# ML estimates for real and hypothetical materials (not simulated directly)

When melt-quenched amorphous Si-Ge-Nb-O (cation ratio Si:Ge:Nb = 71:21:8) is calculated with ML-r²SCAN with HSE06's shift (remark: a learned potential made the glass; this method failed a lab check), the predicted Tauc optical gap is 5.42 eV.
When Ba5Si8O21 (C2/c) is calculated with ML-GW (G₀W₀@r²SCAN), the predicted VBM–CBM gap is 7.72 eV.
When interstitial P in Ba2TiSiP4 (Fddd) is calculated with ML-HSE (remark: further charges may be stable), the (0/−1) defect level above the top of the valence band is 0.87 eV.
We ran ML-r²SCAN on Mg2InTaN4 (Pmn2_1) (remark: without LO-TO splitting) and found that its highest optical phonon frequency at Γ is 819 cm^-1.
When melt-quenched amorphous gallium-silicon-tellurium-sulfur (9 at.% Ga, 5 at.% Si, 35 at.% Te and 51 at.% S) is calculated with an ML model of a learned potential, the mass per unit volume is 3.89 g/cm^3.
When bilayer NbSe2I2 is calculated with ML-r²SCAN+rVV10 (remark: this method failed a lab check), the energy per unit area required to separate the layers is 0.232 J m⁻².
When the 1L GaS/Cu(111) interface is calculated with ML-r²SCAN+rVV10, the energy per unit area to separate the interface into unrelaxed slabs is 0.61 J m⁻².
When Ge0.875Sn0.125/Si0.90625Ge0.09375 on Si0.125Ge0.875(001) is calculated with ML-HSE06 + spin-orbit coupling (remark: this method failed a lab check), the E_v(Ge0.875Sn0.125) - E_v(Si0.90625Ge0.09375) is 0.80 eV.
We ran ML-HSE on N on Se's site in Pu2H4Se (R-3m) (remark: further charges may be stable) and found that its (0/−1) defect level above the top of the valence band is 0.61 eV.
When Co(0001) on BeAl2O4(101) (olivine structure) is calculated with ML-r²SCAN+rVV10 (remark: this method failed a lab check), the reversible work per unit area to separate the interface into two free surfaces is 1.42 J m⁻².
When the (001) SiTeSe surface (P2_1/m) is calculated with ML-r²SCAN+rVV10, the work function is 4.87 eV.
We ran ML-r²SCAN+rVV10 on orthorhombic CaTiO3(001) on rhombohedral RbHoSe2(0001) (remark: this method failed a lab check) and found that its work per unit area to separate the interface into two free surfaces is 0.26 J m⁻².
We ran ML-r²SCAN+U and HSE06 on Li3Ni2F7 (I4/mmm) and found that its low-frequency dielectric constant is 8.0.
We ran ML-r²SCAN+rVV10 on LiBi2PO6 (Cc) and found that its bulk modulus B_0 is 72 GPa.
When Ca3Be2(HAsO4)2(AsO4)2·4H2O (P21/c) is calculated with ML-HSE, the predicted VBM–CBM gap is 6.07 eV.
When SrLaAlO4 (strontium lanthanum aluminate) (P2_12_12_1) is calculated with ML-r²SCAN, quasi-harmonic to first order, the direction-averaged linear expansion coefficient α_L(300 K) computed with the r2SCAN functional is 10.2 ppm/K.